Ni2Pt5Cu2 (#12)
functional: ML-r²SCAN
enthalpy of formation: -0.10 eV/atom

Al2V3Cu2Hg4Te10 (#82)
functional: ML-r2SCAN+rVV10
enthalpy of formation: -0.27 eV/atom

La6TeAs2P2S (#216)
functional: ML-r²SCAN
enthalpy of formation: -1.94 eV/atom

SePd5Ir2 (#71)
functional: ML-r²SCAN
enthalpy of formation: 0.06 eV/atom

RbGaTeSe (#46)
functional: ML-r2SCAN+rVV10
enthalpy of formation: -0.96 eV/atom

Fe3AuIn8 (Pm-3m)
functional: ML-r²SCAN
enthalpy of formation: 0.06 eV/atom

Sb2BeAl (#123)
functional: ML-r²SCAN
enthalpy of formation: 0.17 eV/atom

MnFeCo3CuTc4 (Pm)
functional: ML-r²SCAN
enthalpy of formation: 0.07 eV/atom

Ba4Sr4MoWO12 (#1)
functional: ML-r2SCAN+U
enthalpy of formation: -2.82 eV/atom

Tb9Dy3Co24Sn20 (#71)
functional: ML-r²SCAN
enthalpy of formation: -0.35 eV/atom

Na6Li3Fe2CoSe9 (#14)
functional: ML-r²SCAN
enthalpy of formation: -1.01 eV/atom

YScAgIn (#216)
functional: ML-r²SCAN
enthalpy of formation: -0.43 eV/atom

In2TiS5 (#12)
functional: ML-r2SCAN+rVV10
enthalpy of formation: -1.01 eV/atom

OZrFe (#63)
functional: ML-r²SCAN
enthalpy of formation: -1.74 eV/atom

HfAs2 (hafnium diarsenide) (#129)
functional: ML-rev-vdW-DF2
enthalpy of formation: -0.76 eV/atom

Ni2SnO5 (#2)
functional: ML-GGA-PBEsol
enthalpy of formation: -1.16 eV/atom